# Properties predicted by machine learning for real and hypothetical materials

Calculations on SrMgPt (Pnma, orthorhombic) with ML-PBEsol + SOC yield a room-temperature resistivity of 18.1 micro-ohm cm.